# Surrogate-model predictions for materials that may not exist (not simulated directly)

At the ML-DFT (r2SCAN) level, a neutral Ti vacancy in TiTc2Si (space group Fm-3m) (Ti-rich) shows a formation energy of 2.75 eV.